Estimated by a model fitted to DFT

zinc-blende AlAs, La on Al's site next to interstitial Al by ML-predicted HSE06 → complex binding energy for total charge +1 0.27 eV
4H-SiC (space group P63mc), Be atom occupying a Si site paired with Cl in place of one Si atom by ML-predicted HSE06 → binding energy when E_F lies at mid-gap 2.01 eV
monoclinic HfO2, Mo on the Hf sublattice in the first coordination shell of the Ba_Hf substitutional defect by estimated HSE06 → binding energy at E_F = mid-gap 1.06 eV
MgO (space group Fm-3m), Hf on Mg's site next to Li on Mg's site by ML-predicted HSE06 → binding energy for Hf_Mg(0) + Li_Mg(-1) → Hf_Mg–Li_Mg(-1) 0.22 eV
wurtzite GaN, substitutional Ta on the Ga sublattice paired with a F_i interstitial by ML-HSE06 → binding energy of the complex formed via Ta_Ga(+1) + F_i(-1) → Ta_Ga–F_i(0) 0.99 eV
bixbyite In2O3 (space group Ia-3), Zr_In substitutional defect as a nearest neighbour of Ca occupying one In site by estimated HSE06 → pair binding energy (Ca_In(-1) + Zr_In(+1) → Ca_In–Zr_In(0)) 0.54 eV
wurtzite AlN, nearest-neighbour configuration of one C atom in an interstitial position and Zn occupying one Al site by estimated HSE06 → reaction energy gain for Zn_Al(-1) + C_i(0) → Zn_Al–C_i(-1) 0.51 eV
InGaZnO4 (space group P2/m), Hf at a site normally held by In and substitutional Re on the Ga site on neighbouring sites, an ordered alloy by ML-estimated HSE06 → binding energy evaluated at mid-gap -0.68 eV